Rough figures, taken from calculations and perturbed at random

polar orthorhombic HfO$_{2}$ (Pca2$_{1}$, No. 29), pair made of substitutional Zr on the Hf site and a missing O atom | approximate HSE | E$_{b}$ for Fermi level at the host's own trapped hole's level (energy cost of separating the pair): -0.21 eV
GaN, pair made of substitutional Al on the Ga site and substitutional Sn on the Ga site | approximate HSE | E$_{b}$ for neutral defects (energy cost of separating the pair): 0.63 eV
AlN, pair made of substitutional O on the N site and the N self-interstitial | approximate HSE (remark: O_N–N_i(+3) is lower with its parts further apart; the host may rearrange around O_N–N_i(+3)) | E$_{b}$ for O$_\text{N}^{•}$ + N$_\text{i}^{••}$ ⇌ (O$_\text{N}$–N$_\text{i}$)$^{•••}$ (energy cost of separating the pair): -1.23 eV
β-Si3N4 (P63/m), Hf on Si's site next to a vacancy of N | approximate HSE | E$_{b}$ for Hf$_\text{Si}^{×}$ + V$_\text{N}^{•••}$ ⇌ (Hf$_\text{Si}$–V$_\text{N}$)$^{•••}$ (energy cost of separating the pair): 0.85 eV
cubic Sc$_{2}$O$_{3}$ (Ia$\bar{3}$, No. 206), pair made of a missing O atom and H in an interstitial position | approximate HSE (remark: the atom fills the vacancy) | E$_{b}$ for V$_\text{O}^{•}$ + H$_\text{i}$′ ⇌ (V$_\text{O}$–H$_\text{i}$)$^{×}$ (energy cost of separating the pair): 0.95 eV
cubic Y2O3 (Ia-3), Si on Y's site next to a vacancy of Y | approximate HSE (remark: the host may rearrange around Si_Y–v_Y(-4); Si_Y–v_Y(-4) may not be converged) | E$_{b}$ for Si$_\text{Y}$′ + V$_\text{Y}$′′′ ⇌ (Si$_\text{Y}$–V$_\text{Y}$)′′′′ (energy cost of separating the pair): 0.11 eV
4H-SiC (P6$_{3}$mc, No. 186), pair made of C on the Si site and substitutional vanadium on the Si site | approximate HSE | E$_{b}$ for C$_\text{Si}^{×}$ + vanadium$_\text{Si}$′ ⇌ (C$_\text{Si}$–vanadium$_\text{Si}$)′ (energy cost of separating the pair): 0.16 eV
rutile TiO2 (P42/mnm), Ga on Ti's site next to interstitial H | approximate HSE (remark: sensitive to the host's soft mode) | E$_{b}$ for neutral defects (energy cost of separating the pair): 2.64 eV
Si, pair made of B at a substitutional site and O in an interstitial position | approximate HSE | E$_{b}$ for B$_\text{Si}$′ + O$_\text{i}^{×}$ ⇌ (B$_\text{Si}$–O$_\text{i}$)′ (energy cost of separating the pair): 0.27 eV
bixbyite In2O3 (Ia-3), interstitial H next to interstitial O | approximate HSE | E$_{b}$ for H$_\text{i}^{•}$ + O$_\text{i}^{•}$ ⇌ (H$_\text{i}$–O$_\text{i}$)$^{••}$ (energy cost of separating the pair): -0.18 eV
hafnon (HfSiO$_{4}$), pair made of substitutional F on the O site and Si on the Hf site | approximate HSE (remark: F_O–Si_Hf(-5) can rearrange into a lower defect; some electrons of F_O–Si_Hf(-5) may be the host's own; F_O–Si_Hf(-5) may not be converged; the host may rearrange around F_O(-1)) | E$_{b}$ for F$_\text{O}$′ + Si$_\text{Hf}$′′ + 2 e⁻ ⇌ (F$_\text{O}$–Si$_\text{Hf}$)′′′′′ (energy cost of separating the pair): -0.06 eV
GaAs, pair made of substitutional Si on the As site and substitutional Si on the As site | approximate HSE | E$_{b}$ for Si$_\text{As}$′ + Si$_\text{As}$′ ⇌ (Si$_\text{As}$–Si$_\text{As}$)′′ (energy cost of separating the pair): 0.02 eV
monoclinic ZrO2 (P21/c), Si on Zr's site next to a vacancy of O | approximate HSE | E$_{b}$ for Si$_\text{Zr}^{×}$ + V$_\text{O}^{••}$ ⇌ (Si$_\text{Zr}$–V$_\text{O}$)$^{••}$ (energy cost of separating the pair): 1.45 eV
MgO, pair made of substitutional Al on the Mg site and substitutional B on the Mg site | approximate HSE (remark: Al_Mg–B_Mg can rearrange into a lower defect) | E$_{b}$ for Al$_\text{Mg}^{•}$ + B$_\text{Mg}^{×}$ ⇌ (Al$_\text{Mg}$–B$_\text{Mg}$)$^{•}$ (energy cost of separating the pair): -0.08 eV
ZnO, pair made of substitutional Na on the Zn site and substitutional S on the O site | approximate HSE (remark: a level of Na_Zn may be missing; the host may rearrange around S_O(+2)) | E$_{b}$ for Na$_\text{Zn}$′ + S$_\text{O}^{••}$ + 2 h⁺ ⇌ (Na$_\text{Zn}$–S$_\text{O}$)$^{•••}$ (energy cost of separating the pair): 2.99 eV
beta-Ga$_{2}$O$_{3}$ (C2/m, No. 12), pair made of substitutional Cl on the O site and substitutional N on the O site | approximate HSE | E$_{b}$ for E$_{F}$ at midgap (energy cost of separating the pair): 0.68 eV